These notes report only estimates from a machine-learned model of what the named methods would give, not calculations or measurements. Some random noise has been added.

At the estimated r2SCAN level, the bulk-to-interface transfer energy (dopant energy at the best interface site minus that in the semiconductor) for an interface between LaSi and Ge(110) containing a substitutional Te atom (remark: an idealized interface) is -2.7 eV.
Estimated r2SCAN puts the segregation energy (negative when the best interface site is more stable than a site inside the semiconductor) for one Ti atom in an interstitial position at the interface of Ge(110) with an overlayer of ScSi (remark: an idealized interface) at about -3.1 eV.
For reference, the estimated r2SCAN segregation energy (negative when the best interface site is more stable than a site inside the semiconductor) for the YB12/Si(110) heterointerface hosting a single Ta interstitial (remark: an idealized interface) is -2.00 eV.
For reference, the estimated r2SCAN interfacial dopant segregation energy for Zn at an interstitial site at the CaGe (CrB type)/Ge(001) interface (remark: an idealized interface) is -1.3 eV.
Method: estimated r2SCAN; property: segregation energy (energy change on moving the dopant from inside the semiconductor to its most stable interface site); structure: one Cl atom in an interstitial position at an interface site in the NbB/Si(001) stack (remark: an idealized interface); value: -3.3 eV.
What does estimated r2SCAN give for the segregation energy (best interface site versus semiconductor bulk, negative values favour pile-up) of the Nb interstitial at the junction of NiSi2 and Ge(111) (remark: an idealized interface)? -4.1 eV.
Density functional theory with estimated r2SCAN puts the segregation energy per atom (most stable interface position minus a position inside the semiconductor) for one Ru atom in an interstitial position in the interfacial region of Sr (fcc)/Ge(111) (remark: an idealized interface) at -2.5 eV.
Property: interface segregation energy; system: Pt at an interstitial site located at the Si(001)/NiSb boundary (remark: an idealized interface); estimated r2SCAN value: -2.3 eV.
Estimated r2SCAN dopant segregation energy for Ge occupying one Si site at the junction of TaRu and Si(111) (remark: an idealized interface): about 0.0 eV.
